Estimates for ideal, clean interfaces

TaGe$_2$(0001)/MoSe$_2$(0001) interface / ML-estimated r2SCAN+rVV10 (remark: this method failed a lab check: work of separation) / work per unit area to separate the interface into two free surfaces: 0.68 J/m²